Machine-learning estimates, not calculations

At the ML-predicted r2SCAN+rVV10 level, Ir(111) bonded to rock salt-structured NbN(110) (remark: this method has passed no lab check, and failed one on pairs that react) shows an interface separation energy of 4.1 J m⁻².
According to ML-predicted r2SCAN+rVV10, Na(110) bonded to C40-structured NbSi2(0001) (remark: this method has passed no lab check, and failed one on pairs that react) has an interface separation energy of 1.2 J m⁻².
At the ML-predicted r2SCAN+rVV10 level, a tetragonal TiAl(101)/rhombohedral RbPrSe2(0001) junction (remark: this method failed a lab check: work of separation) shows a work of separation per unit area of 0.4 J m⁻².
According to ML-predicted r2SCAN+rVV10, a monoclinic NbAs2(001)/cubic GaAs(110) junction (remark: this method failed a lab check: work of separation) has a work of separation per unit area of 1.72 J m⁻².
According to ML-predicted r2SCAN+rVV10, a cubic ZrN(100)/cubic Pd13Te3(100) junction has a work of separation per unit area of 3.01 J m⁻².
At the ML-predicted r2SCAN+rVV10 level, I4/mmm Y2BiO2(101) on P4/mmm CoPt(100) shows a work of separation per unit area of 2.36 J m⁻².
According to ML-predicted r2SCAN+rVV10, a hexagonal CrSb(10-10)/TaN(10-10) [P-6m2] junction has a work of separation per unit area of 1.91 J m⁻².
At the ML-predicted r2SCAN+rVV10 level, a tetragonal Mo2B(001)/antifluorite Ir2P(100) junction shows a work of separation per unit area of 6.69 J m⁻².
At the ML-predicted r2SCAN+rVV10 level, P63/mmc Ti3Al(20-21) on R-3m Ba3V2O8(01-15) (remark: this method failed a lab check: work of separation) shows a work of separation per unit area of 2.11 J m⁻².
At the ML-predicted r2SCAN+rVV10 level, an orthorhombic V3B4(001)/tetragonal TiAlN2(001) [rock salt (100)] junction shows a work of separation per unit area of 6.5 J m⁻².
According to ML-predicted r2SCAN+rVV10, Ni(111) bonded to rutile-structured OsO2(110) (remark: this method has passed no lab check, and failed one on pairs that react) has an interface separation energy of 2.48 J m⁻².
According to ML-predicted r2SCAN+rVV10, a face-centered cubic Pd(111)/tetragonal TiAlN2(001) [rock salt (100)] junction has a work of separation per unit area of 3.5 J m⁻².
At the ML-predicted r2SCAN+rVV10 level, I-42m Cu2CdGeTe4(001) on P-1 Fe3Al2Si3(001) shows a work of separation per unit area of 2 J m⁻².
At the ML-predicted r2SCAN+rVV10 level, a tetragonal TiAl(101)/tetragonal NbAs(001) junction shows a work of separation per unit area of 4.09 J m⁻².
At the ML-predicted r2SCAN+rVV10 level, a cubic ZrRh3(100)/cubic GaP(100) junction (remark: this method failed a lab check: work of separation) shows a work of separation per unit area of 4.12 J m⁻².
At the ML-predicted r2SCAN+rVV10 level, Sc(0001) on YVO4(110) (zircon structure) (remark: this method failed a lab check: a work of adhesion's change between two substrates) shows an interface separation energy of 2.49 J m⁻².
At the ML-predicted r2SCAN+rVV10 level, an orthorhombic MoGe2(100)/tetragonal Rb2CaH4(001) junction (remark: this method failed a lab check: work of separation) shows a work of separation per unit area of 0.55 J m⁻².
At the ML-predicted r2SCAN+rVV10 level, a marcasite-type NiSb2(010)/orthorhombic Sr2Sn(100) junction (remark: this method failed a lab check: work of separation) shows a work of separation per unit area of 1.51 J m⁻².
At the ML-predicted r2SCAN+rVV10 level, a monoclinic MoO2(10-1)/trigonal AlPO4(10-10) junction (remark: this method failed a lab check: work of separation) shows a work of separation per unit area of 1.31 J m⁻².
At the ML-predicted r2SCAN+rVV10 level, a CsCl-type YAg(111)/CsCl-type ErMg(111) junction shows a work of separation per unit area of 2.62 J m⁻².
At the ML-predicted r2SCAN+rVV10 level, Fm-3m Ir2P(111) on I4/mmm Ba2ZrS4(001) (remark: this method failed a lab check: work of separation) shows a work of separation per unit area of 1.37 J m⁻².
According to ML-predicted r2SCAN+rVV10, a P-Ti3AlC(110)/SiO2(100) [I-42d] junction (remark: this method failed a lab check: work of separation) has a work of separation per unit area of 3.33 J m⁻².
According to ML-predicted r2SCAN+rVV10, an orthorhombic Ag3Sn(100)/tetragonal Ta2Si(101) junction has a work of separation per unit area of 2.57 J m⁻².
At the ML-predicted r2SCAN+rVV10 level, a tetragonal Sn(110)/hexagonal SrTa4O11(10-12) junction (remark: this method failed a lab check: work of separation) shows a work of separation per unit area of 0.93 J m⁻².